Estimates, from a fitted model

For each compound: ML-estimated Debye temperature [K]; ML-estimated volume per atom [Å³ per atom]
Rh0.06Pt0.94 is 236, 15.01
MnPtAg2 is 227, 15.93
Ca0.3Sr0.7Pd3Ge (I41md) is 236, 18.40
Hf2Nb2GaSb (I-42d, No. 122) is 292, 19.09
Sr3BePtO6 is 423, 13.13
LuTlRh4 is 241, 16.71
BaIn0.06Pb2.94 (R-3m, No. 166) is 129, 33.4
B0.9Ga0.1 is 997, 8.13